# Approximate values from a learned model for materials that may not exist (not calculations)

We ran ML-r²SCAN with HSE06 band edges on Lu3Si5 on 6H-SiC(0001) (remark: this method failed a lab check) and found that its electron barrier is 0.98 eV. When Ti5Sn3/CdTe(001) is calculated with ML-r²SCAN with HSE06 band edges (remark: this method failed a lab check), the electron barrier is 0.34 eV. When Zr5Si3/β-Ga2O3(-201) is calculated with ML-r²SCAN with HSE06 band edges (remark: this method failed a lab check), the electron barrier is -0.22 eV. When ScCu2Ga on AlN(10-10) is calculated with ML-r²SCAN with HSE06 band edges (remark: this method failed a lab check), the electron barrier is 2.44 eV. When LaS/O-terminated diamond(111) is calculated with ML-r²SCAN with HSE06 band edges (remark: this method failed a lab check), the electron barrier is 3.97 eV. When VRh3/6H-SiC(0001) is calculated with ML-r²SCAN with HSE06 band edges (remark: this method failed a lab check), the electron barrier is 1.55 eV. We ran ML-r²SCAN with HSE06 band edges on CuSe2/SiGe(100) (remark: this method failed a lab check) and found that its electron barrier is 0.48 eV. When NbH2/InP(100) is calculated with ML-r²SCAN with HSE06 band edges (remark: this method failed a lab check), the electron barrier is 0.27 eV.